# Surrogate-model predictions for real and hypothetical materials (not first-principles results)

- monolayer MoSi<sub>2</sub>N<sub>4</sub> in contact with As (01-12): ML-r2SCAN+rVV10 W<sub>ad</sub> (unrelaxed) 0.32 J m-2
- HfSn7O16 [Immm]: ML-DFT (r2SCAN) shear modulus G 100 GPa
- a-Ga<sub>10</sub>Si<sub>10</sub>Te<sub>37</sub>S<sub>43</sub> (at.%): an ML model of a learned potential mass density (ρ) 3.87 g/cm^3
- ReFr<sub>5</sub>Te<sub>3</sub>O<sub>12</sub> [C2/m, no. 12]: ML-DFT (r2SCAN) m<sub>e</sub>* 7.5 m₀
- amorphous Si51Zr28La21 oxynitride with 48% N: ML-r2SCAN+rVV10 (remark: a learned potential made the glass) modulus of elasticity 121 GPa
- monolayer PtSe<sub>2</sub> in contact with VSe<sub>2</sub>: ML-r2SCAN+rVV10 with HSE06 band edges (remark: this method failed a lab check) n-type Schottky barrier 1.00 eV
- Al<sub>5</sub>Rh<sub>3</sub>AgO(001) [P-4m2, no. 115]: ML-DFT-PBEsol work function Φ 6.13 eV
- GaAs0.375P0.625/AlAs0.6875P0.3125 on GaAs(110): ML-HSE06+SOC (remark: this method failed a lab check) barrier height for electrons going from GaAs<sub>0.375</sub>P<sub>0.625</sub> to AlAs<sub>0.6875</sub>P<sub>0.3125</sub> -0.18 eV
- Hg<sub>2</sub>Cu<sub>2</sub>MgSbSe<sub>6</sub> [Cc, no. 9]: ML-r2SCAN+rVV10 bulk modulus B<sub>0</sub> 53 GPa
- ScHfSi(010) [Pmn2<sub>1</sub>, no. 31]: ML-DFT (r2SCAN) work function Φ 3.23 eV
- WMoNb<sub>4</sub>Ba<sub>8</sub>O<sub>24</sub> [P2<sub>1</sub>, no. 4], at T = 300 K: ML-DFT (r2SCAN) κ<sub>lat</sub> without phonon-isotope scattering 1.16 W m⁻¹ K⁻¹
- Ca<sub>5</sub>O<sub>6</sub>(30-1) [C2/m, no. 12]: ML-DFT (r2SCAN) E<sub>vac</sub> − E<sub>VBM</sub> 4.20 eV
- a-HfO<sub>2</sub>–SiO<sub>2</sub>–Y<sub>2</sub>O<sub>3</sub> (58.2 mol% HfO<sub>2</sub>, 31.9 mol% SiO<sub>2</sub>, 9.9 mol% Y<sub>2</sub>O<sub>3</sub>): ML-r2SCAN with HSE06's shift (remark: a learned potential made the glass; this method failed a lab check) predicted Tauc band gap 5.80 eV
- β-Al<sub>0.75</sub>Ga<sub>1.25</sub>O<sub>3</sub>/β-Al<sub>1.5</sub>Ga<sub>0.5</sub>O<sub>3</sub> heterostructure grown on β-Ga<sub>2</sub>O<sub>3</sub>(010): an ML model of a dielectric-dependent hybrid+SOC (remark: this method failed a lab check) barrier height for holes going from β-Al<sub>0.75</sub>Ga<sub>1.25</sub>O<sub>3</sub> to β-Al<sub>1.5</sub>Ga<sub>0.5</sub>O<sub>3</sub> 0.15 eV
- RuAl (110) bonded to corundum-structured Ga<sub>2</sub>O<sub>3</sub> (0001): ML-r2SCAN+rVV10 with HSE06 band edges n-type Schottky barrier 1.34 eV
- amorphous Si51La30Ta14Ti5 oxide: ML-DFT (r2SCAN) (remark: a learned potential made the glass) predicted electronic band gap taking tail states into account 3.80 eV
- Ca6Cu2Ag7 [C2/m], (201) surface: ML-RPBE ΔE_C (RPBE) 3.44 eV
- IrZrIBr<sub>3</sub>F<sub>3</sub> [P-1, no. 2]: ML-r2SCAN+rVV10 formation energy from the elements -1.94 eV/atom
- Pd<sub>5</sub>Ru [Cmmm, no. 65]: ML-DFT-PBEsol intrinsic resistivity at 300 K 18.1 uOhm cm
- a-H<sub>25</sub>N<sub>15</sub>Si<sub>60</sub> (ρ = 2.368 g/cm³): ML-r2SCAN+rVV10 (remark: a learned potential made the glass) formation energy E<sub>f</sub> -0.08 eV/atom
- La2PH3 [P-3m1], (10-10) surface: ML-DFT (r2SCAN) E<sub>vac</sub> − E<sub>VBM</sub> 3.99 eV
- MgZnPd8O10 [R3]: ML-DFT (r2SCAN) formation energy from the elements -0.85 eV/atom
- Ba<sub>6</sub>CaZrB<sub>6</sub>O<sub>18</sub> [R-3, no. 148], cerium dopant on a zirconium site: ML-r2SCAN with HSE06 band edges (remark: further charges may be stable) donor level (+/0) above E<sub>v</sub> 0.74 eV
- Cd<sub>2</sub>ZnF<sub>6</sub> [P4<sub>2</sub>/mnm, no. 136]: ML-r2SCAN+U (remark: without LO-TO splitting) highest Γ-point phonon frequency 493 cm^-1
- CdMgSe<sub>2</sub> [Pna2<sub>1</sub>, no. 33], aluminum dopant on a magnesium site, Δμ at the growth limit of lowest defect ΔH<sub>f</sub>: ML-r2SCAN+rVV10 with HSE06 band edges (remark: further charges may be stable) E<sub>form</sub> (E<sub>F</sub> at midgap) -0.49 eV
- rhombohedral KLaO<sub>2</sub> (10-14)/cubic Ge (110) stack: ML-r2SCAN+rVV10 (remark: this method failed a lab check) ideal work of separation (W<sub>sep</sub>) 0.65 J m-2
- Ta<sub>2</sub>AgKO<sub>6</sub> [R32, no. 155], potassium vacancy: ML-r2SCAN with HSE06 band edges (remark: further charges may be stable) acceptor level (0/−) above E<sub>v</sub> 0.57 eV
- MgFr<sub>2</sub>F<sub>4</sub> [I4/mmm, no. 139]: ML-hybrid DFT (HSE06) predicted band-gap energy 7.55 eV
- Hf2Ta3Al4Si6Pt [I4/mmm], (100) surface: ML-DFT (r2SCAN) work function Φ 4.45 eV
- Pd [Fm-3m], dilute P solute: ML-DFT (r2SCAN) enthalpy of solution from the pure element -0.94 eV
- GaBi3O6 [P21/c], (102) surface: ML-r2SCAN+rVV10 γ<sub>surf</sub> 0.67 J m-2
- SrGeN<sub>2</sub> [I-42d, no. 122], vanadium dopant on a strontium site: an ML model of the study of a defect (r2SCAN, against HSE06's band edges) (remark: further charges may be stable) defect formation energy at mid-gap under the most favorable growth conditions 3.18 eV